# Surrogate-model predictions for materials that may not exist

Q: What does ML-r2SCAN meta-GGA give for the AlLi<sub>2</sub>B<sub>5</sub>O<sub>10</sub> (010) surface (P2<sub>1</sub>/c, #14)?
A: The ionization potential is 6.90 eV.

Task: estimate the ML-r²SCAN+rVV10 result for the K<sub>10</sub>O<sub>3</sub>Br<sub>4</sub> (211) surface (I4/mmm, #139).
Answer: ionization potential 2.36 eV